Estimates for ideal, clean interfaces

{"formula": "Fm-3m Co(100) on Pm-3m RbHgF3(100)", "xc": "surrogate r2SCAN+rVV10", "remark": "this method failed a lab check: work of separation", "work of separation [J/m²]": 2.11}
{"formula": "orthorhombic Cd₂GeAs₄(001) on a monoclinic YTaO₄(010) substrate", "xc": "surrogate r2SCAN+rVV10", "work of separation [J/m²]": 0.49}
{"formula": "bcc Mo(110) on a tetragonal ZnSnAs₂(110) substrate", "xc": "surrogate r2SCAN+rVV10", "remark": "this method failed a lab check: work of separation", "work of separation [J/m²]": 2.7}
{"formula": "P-3m1 Ni2In3(01-11) on I4/mmm Na4OI2(001)", "xc": "surrogate r2SCAN+rVV10", "remark": "this method failed a lab check: work of separation", "work of separation [J/m²]": 0.29}
{"formula": "cubic ZrRh₃(110) on a cubic ScAl₃(100) substrate", "xc": "surrogate r2SCAN+rVV10", "work of separation [J/m²]": 5.21}
{"formula": "rhombohedral AlF₃(011̄2) on an orthorhombic Ag₂SO₄(011) substrate", "xc": "surrogate r2SCAN+rVV10", "work of separation [J/m²]": 0.34}
{"formula": "orthorhombic MoP₂(010) on a rhombohedral IrF₃(101̄1) substrate", "xc": "surrogate r2SCAN+rVV10", "remark": "this method failed a lab check: work of separation", "work of separation [J/m²]": 1.73}
{"formula": "B2 YAg(100) on a tetragonal Mn₂Au(001) substrate", "xc": "surrogate r2SCAN+rVV10", "work of separation [J/m²]": 2.81}
{"formula": "C40 NbGe₂(0001) on a hcp Os(0001) substrate", "xc": "surrogate r2SCAN+rVV10", "work of separation [J/m²]": 4.36}
{"formula": "cubic AlAs(110) on a triclinic Nb₂Se₉(001) substrate", "xc": "surrogate r2SCAN+rVV10", "work of separation [J/m²]": 0.44}
{"formula": "hexagonal Ti₂InN(101̄0) on a monoclinic Pt₆Si₅(001) substrate", "xc": "surrogate r2SCAN+rVV10", "work of separation [J/m²]": 2.26}
{"formula": "orthorhombic Nb₅B₆(010) on a rock-salt MgO(100) substrate", "xc": "surrogate r2SCAN+rVV10", "remark": "this method failed a lab check: work of separation", "work of separation [J/m²]": 0.95}
{"formula": "hexagonal Ru(0001) on a cubic CsPbCl₃(110) substrate", "xc": "surrogate r2SCAN+rVV10", "remark": "this method failed a lab check: work of separation", "work of separation [J/m²]": 0.98}
{"formula": "monoclinic Ta₆S(101̄) on a B2 TbMg(110) substrate", "xc": "surrogate r2SCAN+rVV10", "work of separation [J/m²]": 2.59}
{"formula": "Mo(110)/PdSi(111)", "xc": "surrogate r2SCAN+rVV10", "remark": "this method has passed no lab check, and failed one on pairs that react", "work of separation [J/m²]": 3.96}
{"formula": "tetragonal Ba₂Nb₅O₉(001) on a rhombohedral KSmS₂(101̄4) substrate", "xc": "surrogate r2SCAN+rVV10", "remark": "this method failed a lab check: work of separation", "work of separation [J/m²]": 1.28}
{"formula": "palmierite-type Ba₃V₂O₈(0001) on a cuprite Cu₂O(111) substrate", "xc": "surrogate r2SCAN+rVV10", "work of separation [J/m²]": 1}
{"formula": "fcc Ni(100) on a tetragonal VNi₃(112) substrate", "xc": "surrogate r2SCAN+rVV10", "work of separation [J/m²]": 4.97}
{"formula": "α2-Ti₃Al(0001) on a cubic SrTiO₃(110) substrate", "xc": "surrogate r2SCAN+rVV10", "remark": "this method failed a lab check: work of separation", "work of separation [J/m²]": 2.6}
{"formula": "orthorhombic Ca₂Si(100) on an orthorhombic SrCaSn(001) substrate", "xc": "surrogate r2SCAN+rVV10", "work of separation [J/m²]": 1.01}
{"formula": "hexagonal Ru(101̄0) on a kagome CoSn(0001) substrate", "xc": "surrogate r2SCAN+rVV10", "work of separation [J/m²]": 4.63}
{"formula": "CsCl-type TmTl(111) on a rhombohedral PrAlO₃(0001) substrate", "xc": "surrogate r2SCAN+rVV10", "remark": "this method failed a lab check: work of separation", "work of separation [J/m²]": 1.78}
{"formula": "tetragonal BaNb₄O₆(100) on a NiAs-type RhTe(101̄0) substrate", "xc": "surrogate r2SCAN+rVV10", "work of separation [J/m²]": 1.39}
{"formula": "hexagonal Cd(0001) on an orthorhombic ZnSb(001) substrate", "xc": "surrogate r2SCAN+rVV10", "remark": "this method failed a lab check: work of separation", "work of separation [J/m²]": 0.64}